Machine-learning estimates for real and hypothetical materials:

ML-r2SCANh gives Ca9CdO10 [Cmmm] a predicted energy gap of 4.61 eV.